Estimated by a model fitted to DFT

surrogate r²SCAN+rVV10 predicts that the rhombohedral Bi2GeTe4(0001)/cubic Xe(111) interface has a work of separation of 0.18 J m-2.

surrogate r²SCAN+rVV10 gives the cubic Cu2O(110)/tetragonal BaZrN2(001) interface a work of separation of 2.16 J m-2.

surrogate r²SCAN+rVV10 predicts that the tetragonal V3B2(110)/TaN(10-10) [P-62m] interface has a work of separation of 5.1 J m-2.

surrogate r²SCAN+rVV10 predicts that Pm-3m MgAu(111) on P63/mmc Mg(0001) has a work of separation of 1.88 J m-2.

surrogate r²SCAN+rVV10 gives the tetragonal CoPt(001)/orthorhombic NiB(111) interface a work of separation of 4.54 J m-2.

surrogate r²SCAN+rVV10 predicts that R-3m TlSbTe2(0001) on F-43m BN(111)B has a work of separation of 0.54 J m-2.

surrogate r²SCAN+rVV10 gives the cubic LaTe(100)/cubic CoSi(100) interface a work of separation of 2.23 J m-2.

surrogate r²SCAN+rVV10 predicts that Li2O(111) covered by Re(0001) (remark: this method failed a lab check: a work of adhesion's change between two substrates) has a work of separation of 0.65 J m-2.

surrogate r²SCAN+rVV10 gives LaPO4(001) covered by AgMg(110) (remark: this method failed a lab check: a work of adhesion's change between two substrates) a work of separation of 0.76 J m-2.

surrogate r²SCAN+rVV10 gives the cubic TbMg(110)/orthorhombic PtGe2(101) interface a work of separation of 2.66 J m-2.

surrogate r²SCAN+rVV10 predicts that the cubic FeNi3(100)/hexagonal WC(11-20) interface has a work of separation of 4.96 J m-2.

surrogate r²SCAN+rVV10 predicts that the tetragonal Fe2B(001)/cubic TbN(100) interface (remark: this method failed a lab check: work of separation) has a work of separation of 3.72 J m-2.

surrogate r²SCAN+rVV10 gives Fm-3m Ag(110) on C2/c Cu6Sn5(100) a work of separation of 1.85 J m-2.

surrogate r²SCAN+rVV10 gives Ce(111) on CoSi(110) (FeSi structure) (remark: this method has passed no lab check, and failed one on pairs that react) a work of separation of 3.2 J m-2.

surrogate r²SCAN+rVV10 predicts that the cubic TiTc(100)/trigonal Ag2F(01-11) interface has a work of separation of 3.09 J m-2.

surrogate r²SCAN+rVV10 gives Fm-3m Ir(110) on Fm-3m NaCl(110) (remark: this method failed a lab check: work of separation) a work of separation of 0.94 J m-2.

surrogate r²SCAN+rVV10 gives the tetragonal Sr2Nb5O9(001)/tetragonal K2MgH4(001) interface (remark: this method failed a lab check: work of separation) a work of separation of 1.64 J m-2.

surrogate r²SCAN+rVV10 predicts that the cubic LuIr2(100)/cubic LaSn3(100) interface has a work of separation of 2.89 J m-2.

surrogate r²SCAN+rVV10 predicts that MgO(001) covered by Re(0001) (remark: this method failed a lab check: a work of adhesion's change between two substrates) has a work of separation of 0.94 J m-2.

surrogate r²SCAN+rVV10 gives Pnma NiSi(001) on R-3m LiPb(11-20) a work of separation of 1.53 J m-2.

surrogate r²SCAN+rVV10 gives the cubic CsPbF3(110)/tetragonal HgCdTe2(100) [zincblende (110)] interface a work of separation of 0.55 J m-2.

surrogate r²SCAN+rVV10 gives the cubic TiC(100)/cubic AuZn(111) interface a work of separation of 1.99 J m-2.

surrogate r²SCAN+rVV10 predicts that the orthorhombic GeSe(001)/cubic KF(100) interface has a work of separation of 0.21 J m-2.

surrogate r²SCAN+rVV10 predicts that the orthorhombic CaTiO3(001)/cubic K2S(110) interface has a work of separation of 0.82 J m-2.

surrogate r²SCAN+rVV10 gives the hexagonal Nb2GaC(0001)/cubic Ge(111) interface (remark: this method failed a lab check: work of separation) a work of separation of 3.37 J m-2.

surrogate r²SCAN+rVV10 gives P42/mnm MoO2(101) on R3c BiAlO3(11-20) (remark: this method failed a lab check: work of separation) a work of separation of 1.85 J m-2.

surrogate r²SCAN+rVV10 predicts that the cubic Ni(110)/rhombohedral Ni3C(10-14) interface has a work of separation of 4.2 J m-2.

surrogate r²SCAN+rVV10 gives the tetragonal V5Si3(100)/tetragonal Ti4O5(001) interface a work of separation of 3.21 J m-2.

surrogate r²SCAN+rVV10 predicts that the TiO2(100) [P42/mnm]/orthorhombic Pb3O4(110) interface has a work of separation of 0.31 J m-2.

surrogate r²SCAN+rVV10 predicts that the trigonal SrMg2N2(0001)/hexagonal ZnO(10-10) interface has a work of separation of 1.68 J m-2.

surrogate r²SCAN+rVV10 predicts that the hexagonal BaAg5(0001)/rhombohedral TeO3(0001) interface (remark: this method failed a lab check: work of separation) has a work of separation of 3.46 J m-2.

surrogate r²SCAN+rVV10 predicts that the GaSe(0001) [P63/mmc]/cubic FeSi(100) interface has a work of separation of 0.82 J m-2.